These calculated values have been blurred a little, so none is exact

* wurtzite AlN, C_N-O_N complex: approximate HSE06 neutral-state association energy 4.3 eV
* 3C-SiC, C on Si's site next to C on Si's site: approximate HSE06 binding energy (positive if they attract) (C_Si(0) + C_Si(0) + 2 h⁺ → C_Si–C_Si(+2)) 0.73 eV